Machine-learning estimates, not calculations

Formula, Symmetry, System, Theory, Remark, Result
β-Ga2O3, C2/m, "In_Ga substitution next to an extra, interstitial Cr atom", ML-HSE06, shallow levels aren't counted, thermodynamic +2/+1 level above the valence band 2.72 eV
"Hf0.5Zr0.5O2 in hafnia's polar orthorhombic form, with Hf and Zr in alternate (001) planes", -, Sr occupying one Hf site and the Ti-on-Zr substitution side by side, ML-HSE06, shallow levels aren't counted, -2/-3 thermodynamic level (from VBM) 4.25 eV
monoclinic HfO2, -, complex of cadmium on the hafnium site and indium at a hafnium site, ML-HSE06, shallow levels aren't counted, location of ε(0/-1) above the valence band edge 0.81 eV
monoclinic ZrO2, -, O at an interstitial site immediately neighbouring one Be atom in place of a host Zr atom, surrogate HSE06, shallow levels aren't counted, energy of the 0/-2 transition above the valence band top 1.92 eV
BN, F-43m, "extra, interstitial Cu atom beside a C atom occupying a B site", ML-predicted HSE06, shallow levels aren't counted, transition level above valence band (0/-2) 5.53 eV